Estimated by a model fitted to DFT

crystal, method, remark, work of separation per unit area [J m⁻²]
orthorhombic KCuO2 (110) with an α-Pa (110) overlayer, ML-estimated r²SCAN+rVV10, this method failed a lab check: work of separation, 7.29
cubic KNiF3 (100) with a tetragonal PaAs2 (001) overlayer, ML-estimated r²SCAN+rVV10, this method failed a lab check: work of separation, 0.94
CdSb-type ZnAs (010) with an orthorhombic LaGaO3 (001) overlayer, ML-estimated r²SCAN+rVV10, -, 1.07
orthorhombic CaCl2 (100) with a monoclinic Y2S3 (10-1) overlayer, ML-estimated r²SCAN+rVV10, -, 0.65